Output of a DFT surrogate for real and hypothetical materials (not simulated directly):

ML-r2SCAN meta-GGA predicts that the (01-16) Ca2SnS3 surface in P-3m1 has an ionization energy of 4.28 eV. ML-r2SCAN+rVV10 predicts that the (011) InNb2S4 surface in Imm2 has a work function of 4.79 eV. ML-r2SCAN meta-GGA predicts that a film of platinum digermanide on 4H-SiC(000-1) has an interface energy of 1.35 J/m². ML-HSE06 hybrid DFT predicts that CuAlCl4 in Pna21 has an estimated band gap of 4.63 eV. ML-r2SCAN+rVV10 gives 1L-PtTe2 on a zirconium silicon telluride electrode a unrelaxed work of separation of 0.29 J/m². ML-r2SCAN meta-GGA predicts that Ag2Bi2Te3S in C2 has a mean lattice thermal conductivity with one isotope of each element at 300 K by the Boltzmann equation in r2SCAN of 0.44 W/(m K). ML-r2SCAN meta-GGA gives the (1-11) Zn7Cd8CuO16 surface in P-1 an ionization energy of 4.82 eV. ML-HSE06 hybrid DFT predicts that potassium ferrite in Pna2_1 has a static permittivity of 8.7. ML-r2SCAN meta-GGA predicts that Sr6Ca2Cd3NiF24 in Cmce (remark: without LO-TO splitting) has a top optical phonon of 464 cm-1. ML-HSE06 with spin–orbit coupling gives the In0.3125Al0.125Ga0.5625N–gallium nitride heterointerface on a (0001) GaN substrate (remark: this method failed a lab check) an electron barrier from the first layer into the second of 0.69 eV. ML-r2SCAN+rVV10 gives a neutral vacancy on the Cu sublattice in CuAuTe in C2/m (Cu-rich conditions) a defect formation energy of 0.01 eV. ML-r2SCAN meta-GGA gives amorphous Zr82W18 (remark: a learned potential made the glass; the modulus is about 15% above a fully relaxed glass's) a Young's modulus of 72 GPa.